Approximate values from a learned model for possibly hypothetical materials (not calculations):

Q: What does ML-r2SCAN give for ZnO(0001) contacted by Fe3Si?
A: The interfacial energy is 1.55 J/m².

Task: estimate the ML-r2SCAN with HSE06 band edges result for Ge(001) contacted by CaSn3 (remark: this method failed a lab check).
Answer: barrier height ΦBn 0.34 eV